Within ML-r2SCAN with HSE06's shift, 60Ta₂O₅·28.8HfO₂·11.2PbO glass (remark: a learned potential made the glass; this method failed a lab check) is found to have an estimated Tauc band gap of 4.6 eV.
an intermetallic HfZr₂Ti₁₂Al₃(100) slab (I4mm) was studied in ML-r²SCAN, where its workfunction equals 4.0 eV.
Ag₃AsCu₆P₂S₁₂ (Pmn2₁) (T/K = 300) was studied in ML-r²SCAN, where its lattice thermal conductivity without isotope scattering equals 0.9 W/(m·K).
Within ML-r²SCAN, intermetallic Ca₂Tm₅Fe₂ (Cmce) is found to have a formation enthalpy of 0.1 eV atom⁻¹.
Within ML-r²SCAN, Ce2Co3Li (R-3m) is found to have an estimated E_gap of 0.0 eV.
Within ML-r2SCAN+U, manganese zinc nickel fluoride (Mn₈ZnNiF₈) (Cc) is found to have an estimated E_gap of 0.5 eV.
Within ML-r2SCAN+rVV10, Ga₁₀H₁₂OP₄ (P2/c) is found to have a bulk modulus B0 of 19 GPa.
Within ML-HSE, calcium copper niobium oxide (Ca₂CuNbO₆) (P2₁/c) is found to have an estimated E_gap of 2.3 eV.
amorphous SiO₂/HfO₂ with a mixed-oxide dipole layer (75% W, 25% Sr) was studied in ML-r²SCAN (remark: a learned potential made the glass; this method failed a lab check; the HfO2 is largely crystalline), where its shift in threshold voltage equals -0.50 V.
Within ML-r2SCAN with hybrid band edges, a-GaO₁.₇₁Zn₀.₁₉ in contact with GaN (remark: a learned potential made the glass; this method failed a lab check) is found to have a CBO (Ga₁O₁.₇₁Zn₀.₁₉ − GaN) of 0.3 eV.
Within ML-RPBE, the (101) surface of CeCoSi (Pnma) is found to have an energy of nitrogen adsorption with the revised Perdew–Burke–Ernzerhof (RPBE) functional of -1.1 eV.
The hydrogen interstitial (Hᵢ) in lithium dysprosium phosphide (Li₃DyP₂) (P3̄m1) was studied in ML-HSE (remark: further charges may be stable; 4f levels left out), where its charge-state transition level (0/-1) referenced to the VBM equals 0.5 eV.
AsLa₃N (C2/m) was studied in ML-r2SCAN+rVV10, where its bulk modulus B0 equals 58 GPa.
Within ML-r²SCAN, Ca₃Y in contact with a-HfSiO₄ (remark: a learned potential made the glass) is found to have an unrelaxed work of adhesion of 3.0 J m-2.
Within ML-r2SCAN with HSE06 band edges, LaPt₅ in contact with AlGaN₂(0001̄) (remark: this method failed a lab check) is found to have a barrier height ΦBn of 3.0 eV.
Ca2Ni(OH)6 (P21/c) was studied in ML-r2SCAN+U and HSE06, where its static dielectric constant κ equals 11.
Within ML-r2SCAN+rVV10 with HSE06 band edges, a bismuth antisite on the sulfur site (Bi_S) in Bi₆O₁₂S (R3̄) (under the most favorable growth conditions for the defect) (remark: further charges may be stable) is found to have a defect formation energy at mid-gap of 0.3 eV.
Within ML-r²SCAN, a Rh2O3(III)-type In₂O₃(121) slab is found to have a VBM depth below vacuum of 6.6 eV.
A neutral yttrium vacancy (V_Y) in NO₅ScY₂Zr (P31m) (yttrium-rich environment) was studied in ML-r²SCAN, where its ΔEf equals 10.8 eV.
Within ML-r²SCAN, crystalline TaPb on amorphous HfO2 (remark: a learned potential made the glass) is found to have an unrelaxed work of adhesion of 1.1 J m-2.
a ClGdMoO₄(100) slab (C2/m) (from the bulk band edges) was studied in ML-r²SCAN, where its VBM depth below vacuum equals 8.8 eV.
Within ML-r²SCAN, the (20-21) surface of Hf6Ga2B (P-62m) is found to have a workfunction of 3.9 eV.
Within ML-r²SCAN, Cr₂₉IrNi₇Pd₂₁Y₁₄ (Amm2) is found to have a formation enthalpy of -0.3 eV atom⁻¹.
The (101) face of hafnium yttrium silver hydride (HfYAgH₃) (P4/nmm) was studied in ML-r²SCAN, where its energy of hydrogen adsorption with the regularized-restored SCAN (r²SCAN) functional equals -0.8 eV.
the hexagonal C(0001)/hexagonal GaN(101̄0) interface was studied in ML-r2SCAN+rVV10 with HSE06 band edges (remark: this method failed a lab check), where its barrier height ΦBn equals 1.4 eV.
the junction between In₀.₃₁₂₅Ga₀.₆₈₇₅As₀.₃₇₅Sb₀.₆₂₅ and InP, (001) orientation, at the in-plane lattice constant of In₀.₃₁₂₅Ga₀.₆₈₇₅Sb was studied in ML-HSE06 + SOC (remark: this method failed a lab check), where its VBO (In₀.₃₁₂₅Ga₀.₆₈₇₅As₀.₃₇₅Sb₀.₆₂₅ − InP) equals 0.6 eV.
Ba3Sr6Ir (Cmcm) was studied in ML-HSE, where its estimated E_gap equals 0.0 eV.
Within ML-RPBE, an intermetallic AgGa₂Al₉(110) slab (P4/mmm) is found to have an energy of hydrogen adsorption with the revised Perdew–Burke–Ernzerhof (RPBE) functional of 0.1 eV.
Within ML-r²SCAN, a dilute Ni solute in In (I4/mmm) is found to have a heat of solution ΔH_sol from the pure element of 0.9 eV.
intermetallic Ta₆Nb₅Ir (Immm) was studied in ML-r²SCAN, where its unscreened plasma frequency equals 6.1 eV.
Within ML-HSE, hafnium copper tin oxide (HfCuSnO₅) (Cm) is found to have an estimated E_gap of 3.4 eV.
Within ML-r2SCAN+rVV10, double-layer BiSe₂O₅(OH) (remark: this method failed a lab check) is found to have a separation work of 0.30 J m-2.